Estimates, from a fitted model

Each compound, then its ML-estimated electron effective mass [m₀]
K2RbP is 0.183
Cd1.15Al1.6Fe0.1Ge0.15O4 is 0.459
HgGa2O4 is 0.235
BiSeCl is 0.382
KMgN is 0.249
InLi3As2 [P21/c] is 0.148
Fe4Ba5O11 is 4.44
Cd1.45In1.045Sc0.055Sn0.45O4 [Fd-3m] is 0.212
BaNaAs is 0.240
Sr3N2 is 0.258
Si0.89Ge0.11 [Fd-3m] is 0.307
Cu2MgSe2 is 0.162
LuAsZnO [R-3m] is 0.54
Cd1.1155Fe0.0345In1.7O4Sn0.15 [Fd-3m] is 0.230
CeS1.2O0.75 is 1.93
ordered K1.5Na1.5As is 0.128